Calculated results with some random noise added

| Crystal | Space group | System | Functional | Remark | Result |
|---|---|---|---|---|---|
| cubic Y2O3 | Ia-3 | one O atom in an interstitial position in the first coordination shell of Zr on the Y sublattice | approximate HSE06 | - | ε(+1/-1) above the valence band maximum 1.92 eV |
| monoclinic ZrO2 | P21/c | aluminum replacing a zirconium atom next to a Mg_Zr substitution | approximate HSE06 | the host may rearrange around Al_Zr–Mg_Zr(+1); the host may rearrange around Al_Zr–Mg_Zr(0) | transition level above valence band (+1/0) 0.48 eV |